the CoSb/AlGaN$_{2}$(0001) interface was studied in ML-r2SCAN with HSE06 band edges (remark: this method failed a lab check), where its electron Schottky barrier equals 1.34 eV.
Within ML-r2SCAN with HSE06 band edges, the LaPb$_{3}$/GaP(001) interface (remark: this method failed a lab check) is found to have an electron Schottky barrier of 0.96 eV.
Within ML-r2SCAN with HSE06 band edges, Fe3Si on Si(111), with segregated Li (remark: this method failed a lab check) is found to have an electron Schottky barrier of 0.37 eV.
the Ti$_{3}$Sb/SiGe(110) interface was studied in ML-r2SCAN with HSE06 band edges (remark: this method failed a lab check), where its electron Schottky barrier equals 0.54 eV.
Within ML-r2SCAN with HSE06 band edges, TaPt3 on SiGe(110) (remark: this method failed a lab check) is found to have an electron Schottky barrier of 0.75 eV.
the LuSi/AlN(10-10) interface was studied in ML-r2SCAN with HSE06 band edges (remark: this method failed a lab check), where its electron Schottky barrier equals 2.49 eV.
Within ML-r2SCAN with HSE06 band edges, Mg2La on O-terminated diamond(110) (remark: this method failed a lab check) is found to have an electron Schottky barrier of 3.72 eV.
Within ML-r2SCAN with HSE06 band edges, the Mo$_{2}$C/SiGe(001) interface (remark: this method failed a lab check) is found to have an electron Schottky barrier of 0.66 eV.
Within ML-r2SCAN with HSE06 band edges, the Hf$_{5}$Ga$_{3}$/GaN(10-10) interface (remark: this method failed a lab check) is found to have an electron Schottky barrier of 0.65 eV.
Within ML-r2SCAN with HSE06 band edges, the Ti$_{2}$Ga$_{3}$/CdZnTe$_{2}$(001) interface (remark: this method failed a lab check) is found to have an electron Schottky barrier of 0.73 eV.
the Pd$_{2}$As/Si(110) interface, with Hf segregation was studied in ML-r2SCAN with HSE06 band edges (remark: this method failed a lab check), where its electron Schottky barrier equals 0.53 eV.
Within ML-r2SCAN with HSE06 band edges, the Nb$_{5}$Si$_{3}$/CdS(000-1) interface (remark: this method failed a lab check) is found to have an electron Schottky barrier of 0.37 eV.